Machine-learning estimates, not calculations

With ML-estimated HSE06, we obtain for the 1NN complex of a single P atom replacing O with a single Hf vacancy in monoclinic HfO2 (remark: shallow levels aren't counted) a ε(+1/-1) above the valence band maximum of 2.93 eV.